Q: What does ML-r²SCAN+rVV10 with HSE06 band edges give for a Fm-3m Ag (100) contact on P63/mmc GaSe (0001) (remark: this method failed a lab check)?
A: The ΦBn is 0.26 eV.

Q: What does ML-r²SCAN+rVV10 with HSE06 band edges give for a Fm-3m NbN (100) contact on Amm2 SrSnO3 (010) (remark: this method failed a lab check)?
A: The ΦBn is -0.17 eV.